Rough figures, taken from calculations and perturbed at random.

Estimated metastable transition level ε(4+/3+) measured from the VBM for a carbon–nitrogen defect pair (CAl–NO) in α-Al2O3 (R-3c) (remark: C_Al–N_O(+4) has rearranged away from the named sites) (approximate DFT-HSE06): about 2.40 eV.
With the approximate DFT-HSE06 functional, the metastable transition level ε(4+/3+) measured from the VBM for a magnesium–nitrogen defect pair (MgZr–NO) in monoclinic ZrO2 (P21/c) works out to -0.1 eV.
For a fluorine–vacancy defect pair (FO–VO) in hexagonal GeO2 (remark: F_O–v_O(+3) may not be converged), the approximate DFT-HSE06 metastable transition level ε(3+/2+) measured from the VBM is 3.2 eV.
Result for an yttrium–vacancy defect pair (YGe–VO) in alpha-quartz GeO2, approximate DFT-r2SCAN level, metastable transition level ε(1+/0) measured from the VBM: 2.7 eV.
If approximate DFT-HSE06 is used for a cadmium–cadmium defect pair (CdIn–CdIn) in zinc-blende InP (F-43m) (remark: the host may rearrange around Cd_In–Cd_In(0)), the resulting metastable transition level ε(0/1−) measured from the VBM is about -0.44 eV.
With exchange and correlation described by approximate DFT-r2SCAN, the metastable transition level ε(0/1−) measured from the VBM for a vacancy–hydrogen defect pair (v_Zn–H_i) in indium gallium zinc oxide InGaZnO4 (P2/m, atomically ordered alloy) is about 0.6 eV.
Q: What is the approximate DFT-HSE06 metastable transition level ε(3−/4−) measured from the VBM for a carbon–carbon defect pair (CAl–CAl) in alpha-Al2O3 (R-3c) (remark: C_Al–C_Al(-4) may not be converged)? A: 5.46 eV.
